Output of a DFT surrogate.

When a-Sn0.5In0.29Ge0.21O1.86 is calculated with ML-r2SCAN+rVV10 (remark: a learned potential made the glass), the ρ is 6.26 g cm⁻³. We ran ML-r2SCAN+rVV10 on C8H6CaO5 [P21/c] and found that its electron effective mass m* is 6.4 m_0. We ran ML-r2SCAN+U on Mg3Bi2MnO9 [P-3m1] and found that its G is 78 GPa. We ran ML-r²SCAN on SrCoC3N4 [Pmc21] and found that its electronic dielectric permittivity εel (r2SCAN meta-GGA) is 3.78. When the HfO2/AuZn interface is calculated with ML-r²SCAN (remark: a learned potential made the glass; this method failed a lab check), the effective work function is 4.03 eV. We ran ML-r2SCAN+U+rVV10 on FrReCl6 [C2/c] and found that its effective hole mass is 7.4 m_0. When the (210) face of Sr4CaLaGe2Bi2 [Pmc21] is calculated with ML-r2SCAN+rVV10, the surface energy per unit area is 0.73 J/m^2. When the (010) face of Sc2SnO5 [Amm2] is calculated with ML-r²SCAN, the surface energy per unit area is 1.11 J/m^2. We ran ML-r²SCAN on the (110) face of LaIrSi [P213] and found that its surface energy per unit area is 1.41 J/m^2. We ran ML-r2SCAN with hybrid band edges on the Si0.5Sn0.5O1.71N0.19–4H-SiC interface (remark: a learned potential made the glass; this method failed a lab check) and found that its conduction band offset (CBO, barrier for electrons) is -0.35 eV. When a-Te0.87P0.1Se0.03 is calculated with ML-r2SCAN+rVV10 (remark: a learned potential made the glass), the formation energy per atom is 0.14 eV/atom. When Rb2AgTlCl4 [P2/m] is calculated with ML-r2SCAN+rVV10, the effective hole mass is 2.68 m_0. When ZnCa3Sb4S8F4 [P1] is calculated with ML-r2SCAN+rVV10, the predicted VBM–CBM gap is 1.35 eV. We ran ML-r2SCAN+rVV10 on monolayer antimonene on NiAl(110) and found that its Wad (unrelaxed) is 1.08 J/m^2. When Al on Zr's site in K2ZrSi3O9 [P63/m] is calculated with ML-r2SCAN with HSE06 band edges (remark: further charges may be stable), the charge-state transition level (0/-1) referenced to the VBM is 2.11 eV. We ran an ML model of a learned potential on a-Te0.61Sb0.25Si0.07S0.07 and found that its ρ is 5.45 g cm⁻³.